Surrogate-model predictions

cubic Sc$_3$InN (100)/monoclinic Nb$_2$Se$_3$ (10$\bar{1}$) stack by surrogate r2SCAN+rVV10 => work of separation 1.66 J/m²
tetragonal FePd (001)/cubic YH$_2$ (111) stack by surrogate r2SCAN+rVV10 => work of separation 2.71 J/m²
Ca (111) on a ruthenium diboride-type OsB$_2$ (110) substrate by surrogate r2SCAN+rVV10 (remark: this method has passed no lab check, and failed one on pairs that react) => work of separation 2.68 J/m²
tetragonal CuAu (110)/tetragonal Gd$_2$BiO$_2$ (101) stack by surrogate r2SCAN+rVV10 => work of separation 1.35 J/m²
cubic Fe$_3$Al (100)/cubic RuAl (110) stack by surrogate r2SCAN+rVV10 => work of separation 3.91 J/m²
P4/mmm TiAl(001) on R-3 CaPtF6(01-12) by surrogate r2SCAN+rVV10 (remark: this method failed a lab check: work of separation) => work of separation 5.82 J/m²
hexagonal TaSi$_2$ (10$\bar{1}$0)/cubic Si (110) stack by surrogate r2SCAN+rVV10 (remark: this method failed a lab check: work of separation) => work of separation 2.9 J/m²
cubic TiRe (110)/tetragonal Ta$_5$Si$_3$ (110) stack by surrogate r2SCAN+rVV10 => work of separation 5.27 J/m²
tetragonal Ba$_2$ZnN$_2$ (101)/rhombohedral CaGa$_2$As$_2$ (11$\bar{2}$0) stack by surrogate r2SCAN+rVV10 => work of separation 0.94 J/m²
Cr (110) on an Al-terminated aluminium diboride-type AlB$_2$ (0001) substrate by surrogate r2SCAN+rVV10 (remark: this method has passed no lab check, and failed one on pairs that react) => work of separation 4.19 J/m²
orthorhombic ZrSi (010)/hexagonal WC (10$\bar{1}$0) stack by surrogate r2SCAN+rVV10 => work of separation 3.76 J/m²
Co (0001) on a cuprite-type Cu$_2$O (111) substrate by surrogate r2SCAN+rVV10 (remark: this method failed a lab check: a work of adhesion's change between two substrates) => work of separation 2.32 J/m²
Fd-3m PrPt2(100) on P63/mmc WS2(0001) by surrogate r2SCAN+rVV10 (remark: this method failed a lab check: work of separation) => work of separation 0.97 J/m²
P4/mmm FePd(001) on P4/mmm CoPt(100) by surrogate r2SCAN+rVV10 => work of separation 5.39 J/m²
cubic Cr (111)/hexagonal Co (0001) stack by surrogate r2SCAN+rVV10 => work of separation 4.29 J/m²
tetragonal FePd (001)/orthorhombic Ru$_2$Si (100) stack by surrogate r2SCAN+rVV10 => work of separation 5.77 J/m²
P63mc ZnO(0001)A on R-3c Cr2O3(01-12) by surrogate r2SCAN+rVV10 => work of separation 1.24 J/m²
tetragonal FePt (100)/monoclinic Ga$_2$Se$_3$ (010) stack by surrogate r2SCAN+rVV10 (remark: this method failed a lab check: work of separation) => work of separation 1.68 J/m²
tetragonal NbPd$_3$ (101)/orthorhombic Sn$_2$S$_3$ (001) stack by surrogate r2SCAN+rVV10 (remark: this method failed a lab check: work of separation) => work of separation 3.27 J/m²
tetragonal TiSb$_2$ (110)/orthorhombic AuSn$_4$ (010) stack by surrogate r2SCAN+rVV10 => work of separation 0.99 J/m²
Fm-3m ZrC(100) on Fm-3m NaF(100) by surrogate r2SCAN+rVV10 (remark: this method failed a lab check: work of separation) => work of separation 1.32 J/m²
orthorhombic IrSi (101)/tetragonal In (101) stack by surrogate r2SCAN+rVV10 => work of separation 1.96 J/m²
tetragonal Pt$_3$Ge (101)/tetragonal HgCdTe$_2$ (001) [zincblende (100)] stack by surrogate r2SCAN+rVV10 (remark: this method failed a lab check: work of separation) => work of separation 1.03 J/m²
Au (001) on a B-terminated aluminium diboride-type MgB$_2$ (0001) substrate by surrogate r2SCAN+rVV10 (remark: this method has passed no lab check, and failed one on pairs that react) => work of separation 2.88 J/m²